Ir6Ag6Co10Fe3Ti4Y3 in P-4m2
functional: ML-r²SCAN
Pugh's ratio B/G: 2.46

Y2Ge4Te2Pd13Pt3 in C2
functional: ML-r²SCAN
minimum Drude plasma frequency over polarization directions: 1.95 eV